{"compound": "monoclinic KYZn2Ag9Pd7", "space_group": "No. 8", "method": "ML-DFT (r2SCAN)", "tensile modulus [GPa]": 76}
{"compound": "hexagonal ScB3O6", "space_group": "No. 194", "method": "ML-DFT (r2SCAN)", "tensile modulus [GPa]": 94}